junction between Ge and Si₀.₀₃₁₂₅Ge₀.₉₆₈₇₅, strained to InP (001)
functional: ML-HSE06+SOC
remark: this method failed a lab check
hole barrier from the first layer into the second: 0.02 eV

junction between Al₀.₁₈₇₅Ga₀.₈₁₂₅As and In₀.₃₁₂₅Al₀.₃₁₂₅Ga₀.₃₇₅P, strained to Si₀.₃₁₂₅Ge₀.₆₈₇₅ (001)
functional: ML-HSE06+SOC
remark: this method failed a lab check
hole barrier from the first layer into the second: 0.55 eV

junction between Zn₀.₈₁₂₅Mg₀.₁₈₇₅S₀.₁₈₇₅Se₀.₈₁₂₅ and GaAs, strained to GaAs (110)
functional: ML-HSE06+SOC
remark: this method failed a lab check
hole barrier from the first layer into the second: -1.22 eV

junction between In₀.₅₆₂₅Ga₀.₄₃₇₅As and Zn₀.₃₁₂₅Cd₀.₆₂₅Mg₀.₀₆₂₅S₀.₆₈₇₅Se₀.₃₁₂₅, strained to InP (001)
functional: ML-HSE06+SOC
remark: this method failed a lab check
hole barrier from the first layer into the second: 1.16 eV